A fitted model's guesses for real and hypothetical materials (not first-principles results):

1. tetragonal Pt2Pd12Ag7Cu13 (I-4): ML-r2SCAN 11 component of the elastic stiffness tensor in Voigt notation 218 GPa
2. monoclinic C10H24BrN2BaO5 (C2): ML-r²SCAN+rVV10 11 component of the elastic stiffness tensor in Voigt notation 29 GPa
3. tetragonal Rh12Cr5V2Nb5 (I4mm): ML-r2SCAN 11 component of the elastic stiffness tensor in Voigt notation 330 GPa
4. tetragonal AuNi3Y2Ge4 (P-4m2): ML-r2SCAN 11 component of the elastic stiffness tensor in Voigt notation 201 GPa
5. monoclinic ordered Ca2Al0.5In0.5 (C2/m): ML-r2SCAN 11 component of the elastic stiffness tensor in Voigt notation 49 GPa
6. NbPt9Zn2 (P4/mmm): ML-r2SCAN 11 component of the elastic stiffness tensor in Voigt notation 338 GPa
7. cubic V2Tb2O7 (Fd-3m): ML-r²SCAN+U 11 component of the elastic stiffness tensor in Voigt notation 351 GPa
8. tetragonal Sn2Ag7Co3MgC (I41/amd): ML-r2SCAN 11 component of the elastic stiffness tensor in Voigt notation 164 GPa